Predictions of a model fitted to DFT.

According to ML-r²SCAN, ZrPd4Sn6 in No. 121 has a ρ of 8.4 g/cc. According to ML-r²SCAN, Pd2Ir in No. 71 has a largest atomic magnetic moment of 0.5 Bohr magnetons. According to ML-HSE06+SOC, the interface of In0.75Al0.25As0.3125P0.125Sb0.5625 with In0.125Al0.8125Ga0.0625Sb, (110) orientation, at the in-plane lattice constant of MgSe0.1875Te0.8125 has an estimated Eg(In0.75Al0.25As0.3125P0.125Sb0.5625) of 0.32 eV. At the ML-r²SCAN level, SrSc2PtAu in I4mm shows an rms band velocity at the Fermi level of 3.2 ×10⁵ m/s. At the ML-r²SCAN level, GeY4S8 in No. 119 shows an estimated hydrostatic deformation potential of the lowest direct gap (dE/d ln V) of 1.2 eV. At the ML-r2SCAN+rVV10 level, HgRbSeBr in P3m1 shows a bandgap calculated with spin–orbit coupling (SOC) of 1.3 eV. At the ML-r²SCAN level, Ca3SiO5 in R3m shows a C44 of 54 GPa. According to ML-r²SCAN, Ca3Ni2Zn7 in No. 166 (remark: probably metallic, and in good metals electrons carry most of the heat) has an amorphous limit of the lattice thermal conductivity of 0.76 W/m·K.